{"formula": "Ni₅Pt", "sg": "P6̄2m", "xc": "ML-r²SCAN", "hyperbolic bandwidth [eV]": 0.000}
{"formula": "Cu₁₂Pd₃Si", "sg": "P4/mmm", "xc": "ML-r²SCAN", "hyperbolic bandwidth [eV]": 0.000}
{"formula": "Pt₄CuBe₂", "sg": "I4/mmm", "xc": "ML-r²SCAN", "hyperbolic bandwidth [eV]": 0.000}
{"formula": "BaCaGa₂", "sg": "Cmcm", "xc": "ML-r²SCAN", "hyperbolic bandwidth [eV]": 0.000}
{"formula": "MgZnPd₄Pt₄Au", "sg": "P3m1", "xc": "ML-r²SCAN", "hyperbolic bandwidth [eV]": 0.000}
{"formula": "Hf₂Rh₃Ga", "sg": "P3̄m1", "xc": "ML-r²SCAN", "hyperbolic bandwidth [eV]": 0.000}
{"formula": "Sr₂PtZn₂", "sg": "C2/m", "xc": "ML-r²SCAN", "hyperbolic bandwidth [eV]": 0.000}
{"formula": "Sr₂AgAu₆Al", "sg": "C2/m", "xc": "ML-r²SCAN", "hyperbolic bandwidth [eV]": 0.000}
{"formula": "Ca₄Zn₃Ag₃", "sg": "P3₂12", "xc": "ML-r²SCAN", "hyperbolic bandwidth [eV]": 0.000}
{"formula": "Mg₄PdZn₂", "sg": "R3̄m", "xc": "ML-r²SCAN", "hyperbolic bandwidth [eV]": 0.000}
{"formula": "Ti₆MnCu", "sg": "I4/mmm", "xc": "ML-r²SCAN", "hyperbolic bandwidth [eV]": 0.000}
{"formula": "ErSc₇Cu₁₁Ge₂B₇W₂₁", "sg": "P6/mmm", "xc": "ML-r²SCAN", "hyperbolic bandwidth [eV]": 0.000}